Rough figures, taken from calculations and perturbed at random

approximate HSE gives a F-on-O substitution complexed with a Ti-on-Hf substitution in polar orthorhombic hafnium oxide (Pca2₁) a binding energy (positive if they attract) (F_O(+1) + Ti_Hf(+1) → F_O–Ti_Hf(+2)) of -0.07 eV.